| Crystal | Symmetry | Functional | Young modulus [GPa] |
|---|---|---|---|
| Ag2NiCo3Ga | R3m | ML-r²SCAN | 129 |